kutnahorite (CaMn(CO3)2), (10-14) facet by ML-r2SCAN+U -> E_vac − E_VBM 5.68 eV